ML-r2SCAN and r2SCAN+rVV10 predicts that CsNaSnF6 [C2] has an electronic permittivity of 1.91.
ML-r2SCAN+rVV10 predicts that Li$_{2}$NdSeCl$_{9}$ [P2$_{1}$, #4] has a hole mass of 5.3 m_e.
ML-HSE06 + SOC gives InSb$_{0.5}$As$_{0.5}$/Hg$_{0.625}$Cd$_{0.375}$S$_{0.875}$Te$_{0.125}$, pseudomorphic on GaSb(001) (remark: this method failed a lab check) an electron barrier from the first layer into the second of -0.41 eV.
an ML model of a dielectric-dependent hybrid + SOC gives β-Ga$_{1.75}$In$_{0.25}$O$_{3}$/β-Ga$_{1.25}$Al$_{0.75}$O$_{3}$, pseudomorphic on β-Al$_{0.5}$Ga$_{1.5}$O$_{3}$(001) (remark: this method failed a lab check) a hole barrier from the first layer into the second of 0.09 eV.
ML-r2SCAN, from the Fermi surface gives NdPt2Sn [Fm-3m] a mean plasma frequency of 5.40 eV.
an ML model of a learned potential predicts that a-Ge$_{22}$As$_{24}$Te$_{23}$Se$_{31}$ (at.%) has a density of 4.65 g/cm³.
ML-DFT-r2SCAN predicts that amorphous Hf82Ti18 oxide (remark: a learned potential made the glass) has a static dielectric constant of 20.7.
ML-r2SCAN+rVV10 with HSE06 band edges gives trigonal La$_{2}$O$_{2}$Se(0001) contacted by hexagonal ZrB$_{2}$(10$\bar{1}$1) (remark: this method failed a lab check) an electron barrier of 0.99 eV.
ML-r2SCAN+rVV10 gives KOH·H$_{2}$O [Pbca, #61] a hole mass of 12.9 m_e.
ML-r2SCAN with HSE06 band edges gives a S atom occupying an O lattice site (S$_{\mathrm{O}}$) in In$_{2}$RuO$_{6}$ [P2/c, #13] (remark: further charges may be stable) a transition level above valence band (+1/0) of 1.19 eV.
ML-DFT-HSE06 gives Rb2LiNbS4 [P-1] a predicted band gap of 3.22 eV.
ML-DFT-r2SCAN gives ScNiPd$_{2}$ [P4/mmm, #123] a predicted band gap of 0.00 eV.
ML-r2SCAN+rVV10 with HSE06 band edges gives Cmc21 Ge2ON2(100) on P63/mmc WSe2(0001) a valence offset (film less substrate) of -3.27 eV.
ML-r2SCAN+rVV10 gives amorphous Sb35Ge6S59 (remark: a learned potential made the glass) a Young's modulus of 19.2 GPa.
ML-DFT-r2SCAN gives the (121) surface of SrSc2 [Imma] a surface energy of 0.70 J/m².
ML-DFT-r2SCAN predicts that Zn3GaHO4 [Pnma] has an electronic permittivity by r2SCAN of 3.67.
ML-DFT-r2SCAN predicts that the (015) LaCu$_{2}$Al$_{5}$ surface [Immm, #71] has an adsorption energy of H by r2SCAN of -0.42 eV.
ML-r2SCAN+rVV10 gives an isolated Zn solute atom in carbon (C) [R$\bar{3}$m, #166] a heat of solution from its element of 6.72 eV.
ML-DFT-r2SCAN predicts that the (10-12) surface of La2RhPd [P-3m1] has a work function of 2.78 eV.
ML-r2SCAN+rVV10 gives the (10$\bar{1}$3) ordered Ba$_{0.5}$Ca$_{0.5}$Si$_{2}$ surface [P6/mmm, #191] a work function of 3.22 eV.
ML-r2SCAN+rVV10 predicts that Y$_{2}$Si$_{2}$O$_{7}$(110) with a Hf(0001) overlayer (remark: this method failed a lab check) has a work of separation of 1.60 J/m².
ML-DFT-r2SCAN gives ScB$_{3}$C$_{3}$ [R$\bar{3}$c, #167] (remark: without LO-TO splitting) a highest zone-center phonon frequency of 1342 cm⁻¹.
ML-HSE06 + SOC gives Ga$_{0.75}$In$_{0.25}$Sb/Zn$_{0.6875}$Mg$_{0.3125}$S$_{0.625}$Te$_{0.375}$, pseudomorphic on In$_{0.3125}$Al$_{0.25}$Ga$_{0.4375}$As(110) (remark: this method failed a lab check) a hole barrier from the first layer into the second of 1.84 eV.
ML-DFT-r2SCAN gives La$_{12}$Mn$_{4}$Fe$_{18}$CoAl [P$\bar{3}$m1, #164] a predicted band gap of 0.00 eV.